Learned estimates of DFT results for possibly hypothetical materials (not calculations).

ML-r2SCAN+rVV10 with HSE06 band edges gives single-layer WSSe (S side down) contacted by TiTe₂ (remark: this method failed a lab check) a Schottky barrier Φn of 0.96 eV.
ML-r2SCAN+rVV10 with HSE06 band edges gives monolayer SnS on graphite (remark: this method failed a lab check) a Schottky barrier Φn of 1.65 eV.
ML-r2SCAN+rVV10 with HSE06 band edges gives single-layer SnSe contacted by Mo(111) (remark: this method failed a lab check) a Schottky barrier Φn of 0.62 eV.
ML-r2SCAN+rVV10 with HSE06 band edges predicts that monolayer WS2 on Zr(10-10) (remark: this method failed a lab check) has a Schottky barrier Φn of 0.75 eV.
ML-r2SCAN+rVV10 with HSE06 band edges gives single-layer BiOBr contacted by Ta₂Se (remark: this method failed a lab check) a Schottky barrier Φn of -0.41 eV.
ML-r2SCAN+rVV10 with HSE06 band edges gives monolayer WSSe (S side down) on Al(100) (remark: this method failed a lab check) a Schottky barrier Φn of 0.51 eV.
ML-r2SCAN+rVV10 with HSE06 band edges gives monolayer ZrNCl on ZrC(100) (remark: this method failed a lab check) a Schottky barrier Φn of 0.05 eV.
ML-r2SCAN+rVV10 with HSE06 band edges gives single-layer BiOBr contacted by NiTe₂ (remark: this method failed a lab check) a Schottky barrier Φn of -0.15 eV.